Estimates, from a fitted model

# ML-estimated fundamental gap [electron volts]; ML-estimated volume per atom [Å³]; ML-estimated Young's modulus [GPa]; ML-estimated thermal conductivity κ [W m⁻¹ K⁻¹]
NaSbTe3, 0.76 33.1 22 0.74
CsPHgS3, 2.85 28.9 21 0.53
Cd3.95Mn0.05Sb2I3, 1.80 33.7 28 0.67
CsMnSb0.3As0.7, 0.93 30.5 36 2.26
Cu0.171Ag0.009HfSe2, 0.81 23.7 71 1.27
AgRbSeO4, 3.31 17.43 26 0.87
AgPF6, 6.34 13.82 17 0.84
ordered Si0.5Ge0.5P2Hg (space group I-4), 1.43 21.3 100 2.93
Tb2TlCu0.92Ag0.08S4, 1.82 22.8 77 1.06
YCuOS0.7Se0.3, 2.77 15.65 110 1.96
Bi6Sr4O13, 2.77 17.58 63 1.30
Si0.08Ge0.92AsS, 1.98 24.3 43 2.27
Cs1.5Ag0.5KBiF6, 3.80 19.95 36 0.419
Zn2.94Cd0.06P2, 1.35 18.71 90 3.51
BaZnSeF (space group P4/nmm), 2.82 22.0 69 1.70
GaN0.98As0.02, 3.04 11.62 280 73
Co0.25Ni0.75TiO3, 2.30 10.18 210 3.39
Yb2GeTm2O8 (space group Pbcn), 4.04 12.62 200 3.11
Nb2K3Br11N (space group Cc), 2.03 30.7 18 0.51
Mn3P1.18S0.82O8, 5.09 12.28 90 2.29
SrCu0.01Ca2.99O4, 5.65 14.60 180 7.6
Co3Ho3O17Tb2V2, 1.69 12.20 170 2.08
Gd2.9Eu0.1RuO7 (space group Cmc2_1), 1.69 13.11 180 1.61
Cs0.3Rb1.7VAu2S4, 1.98 26.8 26 0.65
KAs0.05N2.95H8, 3.96 10.05 25 2.36
Li2TaNbTe2O10, 3.67 13.32 90 1.27
Cu6NbCa6Na3O16, 1.82 12.15 130 2.36
LuSbP2O8, 4.78 13.44 90 2.36
Fe2.41Al0.3465K0.0035O4 (space group Fd-3m), 2.16 10.33 190 7.3
V3Ba2S5O18, 2.30 13.71 61 1.77
Sm2NiIrO6, 0.58 11.77 160 3.41
SrTi0.82Sc0.18O2.9, 3.32 12.10 240 3.62